Estimates, from a fitted model

For each compound: ML-estimated fundamental gap [electron volts]; ML-estimated bulk modulus K [GPa]
KAsSe0.06S1.94 = 2.17, 16.0
Tm0.97Sm0.03Tl3Te3 = 0.73, 25.3
CsCrS2 (R-3m) = 1.70, 53
Cs19Hg7H19C4S19N4 = 2.65, 14.9
Ba4Sb3S8F = 2.05, 33.1
Ca2ZnP2 = 1.85, 59
In2Ag2HgS5 = 1.63, 49.0
Ni2Ta4O11 = 3.48, 211